This document contains no calculations or measurements, only machine-learned estimates of what each named method would give. Some random noise has been added.

The ML-r2SCAN prediction for the film-substrate work of separation (including relaxation, with the impurity remaining on the surface where it is more stable) of a film of W(110) on La2SiO5(-101) (X1 oxyorthosilicate structure) with an amount of B equivalent to 0.81 ML at the interface (remark: not checked against measurements) is about 0.8 J/m².
The ML-r2SCAN value of the relaxed film-substrate work of separation for Y(0001) on MoB(112) (α-MoB structure) with 5.2e14 Cr atoms per square centimetre between them (remark: not checked against measurements) is 3.3 J/m².
With ML-r2SCAN+rVV10, the relaxed work of separation (impurity left on the energetically preferred surface) for an overlayer of Li(110) on TaN-ended ε-Fe2N-type Ta2N(-12-11) with C at 13.7 atoms per nm² at the buried interface (remark: this method has passed no lab check, and failed one on pairs that react) is 2.6 J/m².
Next is Rh(001) on BaWO4(001) (scheelite structure) with 1.6 atoms of N per square nanometre where the two meet (remark: not checked against measurements), where ML-r2SCAN puts the work of separation (relaxed, with the impurity staying on whichever surface gives the lower energy) at about 0.3 J/m2.
